ML estimates for materials that may not exist (not calculations)

| Compound | Functional | Remark | Valence band offset ΔEv (positive if lower in the substrate) [eV] |
|---|---|---|---|
| KPrS₂(0001)/Ba₂ZnO₃(010) heterointerface | ML-r2SCAN+rVV10 with HSE06 band edges | 4f levels left out | 0.1 |